Ca$_{2}$ZnV$_{2}$O$_{8}$ (C2/m, monoclinic)
functional: ML-DFT (r2SCAN)
remark: without LO-TO splitting
highest zone-center phonon frequency: 909 cm⁻¹

Nb$_{4}$MoO$_{13}$ (R$\bar{3}$, rhombohedral)
functional: ML-DFT (r2SCAN)
remark: without LO-TO splitting
highest zone-center phonon frequency: 1007 cm⁻¹

InSn$_{2}$I$_{5}$ (Cmcm, orthorhombic)
functional: ML-DFT (r2SCAN)
remark: without LO-TO splitting
highest zone-center phonon frequency: 141 cm⁻¹

Sc$_{2}$CuLuN$_{6}$ (P2$_{1}$/c, monoclinic)
functional: ML-r2SCAN+U
remark: without LO-TO splitting
highest zone-center phonon frequency: 1454 cm⁻¹